HfNi2Ga on InP(110)
functional: ML-r2SCAN with HSE06 band edges
remark: this method failed a lab check
electron injection barrier: 0.22 eV

LaMg(100)/Au(110)
functional: ML-r2SCAN+rVV10
remark: this method failed a lab check
ideal work of separation (W_sep): 3.59 J/m^2

Ba(110)/rhombohedral perovskite-type LaAlO3(11−20) interface
functional: ML-r2SCAN+rVV10
remark: this method failed a lab check
separation work: 1.04 J/m^2

I4/m Hf5Te4(100) on P63mc AlN(10-10)
functional: ML-r2SCAN+rVV10 with HSE06 band edges
remark: this method failed a lab check
electron injection barrier: 2.49 eV

interface of BiScO3 with Sr0.5Ca0.5Hf0.75Sn0.25O3 (substrate: SrSn0.5Ti0.5O3(001))
functional: an ML model of a dielectric-dependent hybrid + SOC
remark: this method failed a lab check
conduction band offset E_c(Sr0.5Ca0.5Hf0.75Sn0.25O3) − E_c(BiScO3): 1.83 eV

amorphous Hf0.6Sc0.4O1.8 on AlGaAs2
functional: ML-r2SCAN with hybrid band edges
remark: a learned potential made the glass; this method failed a lab check
conduction band discontinuity (Hf0.6Sc0.4O1.8 relative to AlGaAs2): 1.34 eV

SiO2/HfO2 (amorphous, oxide dipole layer with B/Lu = 75/25)
functional: ML-r2SCAN
remark: a learned potential made the glass; this method failed a lab check; the HfO2 is largely crystalline
threshold voltage shift ΔV_th: -0.185 V

Au4 Ca1 Mg1 (space group P-6m2)
functional: ML-r2SCAN
formation energy from the elements: -0.57 eV per atom

S5 Sc2 Sn1 (space group I4/mmm)
functional: ML-r2SCAN+rVV10
formation energy from the elements: -1.42 eV per atom

Cu1 Zn7 (space group Fm-3m)
functional: ML-r2SCAN
formation energy from the elements: 0.01 eV per atom

Ag1 Bi1 S2 (space group P-3m1)
functional: ML-r2SCAN+rVV10
formation energy from the elements: -0.29 eV per atom

Mg5 Ni5 Sb1(11-20) surface (space group P3m1)
functional: ML-r2SCAN
work function Φ: 3.95 eV

Ba4 Ge1 P4 (space group P42/nmc), absolute temperature 300 K
functional: ML-r2SCAN
κ_L (isotopically pure): 1.87 W/m·K

Ac2PS2 in bilayer form
functional: ML-r2SCAN+rVV10
remark: this method failed a lab check
work of adhesion (W_ad): 0.319 J/m^2

Pa(101)/RbN3(001) interface
functional: ML-r2SCAN+rVV10 with HSE06 band edges
remark: this method failed a lab check
electron injection barrier: 2.24 eV

As2 Hf1 Mg1(10-14) surface (space group R-3m)
functional: ML-RPBE
hydrogen adsorption energy calculated with the RPBE functional: 0.66 eV

InHf3N2 (space group P63/mmc)
functional: ML-r2SCAN
K_0: 183 GPa

Pnna BiTaO4(010) on P42/mnm TiO2(110)
functional: ML-r2SCAN+rVV10 with HSE06 band edges
valence band offset E_v(BiTaO4) − E_v(TiO2): 1.35 eV

amorphous Si52Pd37Sr11 oxynitride with 9% N
functional: ML-HSE06
remark: a learned potential made the glass
estimated band gap including tail states: 3.64 eV

Y3Mg2AlSi2O12 garnet (space group I41/acd)
functional: ML-r2SCAN
K_0: 171 GPa

amorphous SiO2/HfO2 with an oxide layer of 50% Ra and 50% Tc
functional: ML-r2SCAN
remark: a learned potential made the glass; this method failed a lab check; the HfO2 is largely crystalline
threshold voltage shift ΔV_th: -0.866 V

Mg1 O6 Ru1 Sb1 (space group P42nm)
functional: ML-r2SCAN
electronic dielectric permittivity ε_el (r2SCAN meta-GGA): 6.72

Ru2Si on β-Ga2O3(100)
functional: ML-r2SCAN with HSE06 band edges
remark: this method failed a lab check
electron injection barrier: 0.42 eV

body-centered cubic Mo, dilute Sr dopant
functional: ML-r2SCAN
solution enthalpy referenced to the pure solute element: 4.84 eV

CuBiTe2Au (space group I41md)
functional: ML-r2SCAN
shear modulus of elasticity: 18.4 GPa

CaAlCrSe4 (space group Imma)
functional: ML-r2SCAN
shear modulus of elasticity: 18.3 GPa

ZnGa2S4(100) with a CaGeN2(001) overlayer
functional: ML-r2SCAN+rVV10 with HSE06 band edges
valence band offset E_v(CaGeN2) − E_v(ZnGa2S4): 0.28 eV

Co3 H28 N6 O20 Te14 V4 (space group P-1), neutral O vacancy defect, O-rich limit
functional: ML-r2SCAN+rVV10
E_form: 3.03 eV

BaGe2O5 (space group P-1), Ba migration by the vacancy mechanism, charge: 2, path: the easiest
functional: ML-HSE06 on a learned potential's paths
E_m: 2.32 eV

Cs3NpPu2Se6 (space group Fddd)
functional: ML-r2SCAN
electronic dielectric constant: 5.90

Al6 Mo1 O12(100) surface (space group Pnma), from the bulk band edges
functional: ML-r2SCAN
IP: 8.14 eV

monolayer WS2 on Rh(110)
functional: ML-r2SCAN+rVV10
unrelaxed interfacial cleavage energy: 1.67 J/m^2